# Values estimated by a neural network (not simulated directly)

N on O's site in Y3O4Br (space group Cmcm) was studied in ML-r²SCAN with HSE06 band edges (remark: further charges may be stable), where its charge-state transition level (0/-) referenced to the VBM equals 2.36 eV.
Within ML-HSE, Zn2BeS3 (space group Cc) is found to have an electronic part of the relative permittivity (εel) of 5.13.
Within ML-r²SCAN, the amorphous SiO2/HfO2 interface modified by an oxide layer of 50 at.% Be and 50 at.% In on a cation basis (remark: a learned potential made the glass; this method failed a lab check; the HfO2 is largely crystalline) is found to have a ΔVth of -0.038 V.
HfTa2 (space group P63/mmc, no. 194) was studied in ML-r²SCAN, where its estimated bandgap energy equals 0.00 eV.
Within ML-r²SCAN, TlCuHfS3(102) surface (space group Pnma, no. 62) is found to have an E_surf of 0.37 J/m².
glassy As-S-Se (41 at.% S and 15 at.% Se, balance As) was studied in ML-r²SCAN+D3 (remark: a learned potential made the glass), where its estimated electronic gap not counting tail states equals 1.90 eV.
Zr in Al at 900 K was studied in ML-r²SCAN, where its GB segregation free energy equals -0.42 eV.
glassy silicon germanium aluminum oxide (Ge/(Si+Ge+Al) = 0.27, Al/(Si+Ge+Al) = 0.07) was studied in ML-r²SCAN (remark: a learned potential made the glass), where its static relative permittivity εr equals 4.38.